ZrTiMn4Se9F3 (P-6m2, No. 187)
functional: ML-DFT-r2SCAN
position of the lowest plasmon resonance: 17 eV

C6H10O6 (C2, No. 5)
functional: ML-r²SCAN+rVV10
cohesive energy of the solid: 4.6 eV per atom

Zr2AgSbSO (P-3m1, No. 164)
functional: ML-r²SCAN+rVV10
σ_abs/V for a small spherical nanoparticle in water at λ = 400–700 nm: 15 μm²/μm³

KNa2BO3 (Pmmn, No. 59)
functional: ML-DFT-HSE06
electronic polarizability: 7 Å³ per formula unit